Predictions of a model fitted to DFT:

ML-r2SCAN+U+rVV10 shifted to the HSE06 gap run on rhombohedral TiTl2SnCl6 (R-3, #148) finished: refractive index at 589 nm = 2.30